Machine-learning estimates, not calculations

Co2FeAl(100)/cubic ZnS(100) by ML-r2SCAN+rVV10 (remark: this method failed a lab check: work of separation) → work of interfacial separation 2.29 J/m2
LaMg3(100)/NaN3(01-12) by ML-r2SCAN+rVV10 (remark: this method failed a lab check: work of separation) → work of interfacial separation 0.63 J/m2
CoSi2(110)/Cu2ZnSnS4(100) by ML-r2SCAN+rVV10 (remark: this method failed a lab check: work of separation) → work of interfacial separation 1.67 J/m2
Ti2GaN(10-10)/BaF2(110) by ML-r2SCAN+rVV10 (remark: this method failed a lab check: work of separation) → work of interfacial separation 0.8 J/m2
Ti2O(01-11)/Ru(0001) by ML-r2SCAN+rVV10 → work of interfacial separation 4.52 J/m2
Fm-3m Au(111) on I4/mmm Gd2BiO2(103) by ML-r2SCAN+rVV10 → work of interfacial separation 1.41 J/m2
Al(001)/C(110) (diamond type) interface by ML-r2SCAN+rVV10 (remark: this method failed its lab check) → work of separation (WoS) 4.17 J/m2
Co2Al9(001)/V2GaC(0001) by ML-r2SCAN+rVV10 → work of interfacial separation 4.34 J/m2
Bi4Se3(0001)/Al2TiO5(010) by ML-r2SCAN+rVV10 (remark: this method failed a lab check: work of separation) → work of interfacial separation 0.43 J/m2
Fm-3m Pd(100) on R-3m CsICl2(01-12) by ML-r2SCAN+rVV10 (remark: this method failed a lab check: work of separation) → work of interfacial separation 1 J/m2
HfGe2(010)/BiOCl(001) by ML-r2SCAN+rVV10 (remark: this method failed a lab check: work of separation) → work of interfacial separation 1.09 J/m2
WSi2(001)/AuSn(10-10) by ML-r2SCAN+rVV10 → work of interfacial separation 1.86 J/m2
Ca(001)/rutile-type IrO2(110) interface by ML-r2SCAN+rVV10 (remark: this method has passed no lab check, and failed one on pairs that react) → work of separation (WoS) 3.9 J/m2
I4/mcm Ta5Ge3(110) on Pm-3m TbMg(100) by ML-r2SCAN+rVV10 → work of interfacial separation 3.26 J/m2
ZrTe3(001)/LiPb(01-12) by ML-r2SCAN+rVV10 → work of interfacial separation 0.6 J/m2
RuO2(100)/PrAlO3(11-20) by ML-r2SCAN+rVV10 (remark: this method failed a lab check: work of separation) → work of interfacial separation 2.76 J/m2
Ir(110)/ZrRh3(100) by ML-r2SCAN+rVV10 → work of interfacial separation 5.27 J/m2
TiC(100)/Th(111) by ML-r2SCAN+rVV10 → work of interfacial separation 2.86 J/m2
P42/mnm MoO2(001) on P4/mmm K2PtCl4(001) by ML-r2SCAN+rVV10 (remark: this method failed a lab check: work of separation) → work of interfacial separation 0.42 J/m2
Zn(0001)/CsCuO(110) by ML-r2SCAN+rVV10 (remark: this method failed a lab check: work of separation) → work of interfacial separation 0.34 J/m2
Sb2TeSe2(0001)/MgO(100) by ML-r2SCAN+rVV10 → work of interfacial separation 0.32 J/m2
hexagonal Co(0001)/SrTl(111) by ML-r2SCAN+rVV10 → work of interfacial separation 2.19 J/m2
Pd4Se(100)/perovskite CaSnO3(001) by ML-r2SCAN+rVV10 (remark: this method failed a lab check: work of separation) → work of interfacial separation 1.53 J/m2
Ti5Si4(001)/CdTe(100) by ML-r2SCAN+rVV10 (remark: this method failed a lab check: work of separation) → work of interfacial separation 1.61 J/m2
CdO(100)/Pb3O4(100) by ML-r2SCAN+rVV10 → work of interfacial separation 0.87 J/m2
R-3m KDyS2(10-14) on Fm-3m Ar(111) by ML-r2SCAN+rVV10 → work of interfacial separation 0.11 J/m2
FeAl3Si2(001)/LaCuOSe(100) by ML-r2SCAN+rVV10 (remark: this method failed a lab check: work of separation) → work of interfacial separation 1.79 J/m2
TiGa3(001)/Cu(110) by ML-r2SCAN+rVV10 → work of interfacial separation 2.97 J/m2
Li2S(110)/Ba2SnO4(001) by ML-r2SCAN+rVV10 → work of interfacial separation 0.65 J/m2
P42/mnm ZnF2(100) on R-3c InF3(01-12) by ML-r2SCAN+rVV10 → work of interfacial separation 0.95 J/m2
CuAl2(110)/hexagonal CdSe(10-10) by ML-r2SCAN+rVV10 (remark: this method failed a lab check: work of separation) → work of interfacial separation 0.96 J/m2
P21/c Pt5Se4(001) on Pnma Ca3AsN(100) by ML-r2SCAN+rVV10 (remark: this method failed a lab check: work of separation) → work of interfacial separation 1.53 J/m2